- Ti<sub>3</sub>VIn<sub>8</sub>Co<sub>3</sub>Ni (I4/mmm): ML-DFT (r2SCAN) Pugh's ductility index (B/G) 1.86
- BaMg2Ge (P4/nmm): ML-DFT (r2SCAN) lowest unscreened intraband plasma energy over electric-field directions 0.78 eV
- Eu<sub>2</sub>Mn<sub>5</sub>Ni<sub>12</sub> (R-3m): ML-DFT (r2SCAN) Debye temperature θ<sub>D</sub> 386 K
- Zr<sub>2</sub>CoIr<sub>3</sub>Si<sub>4</sub> (P-4m2): ML-DFT (r2SCAN) DOS at E<sub>F</sub> 0.462 per eV per atom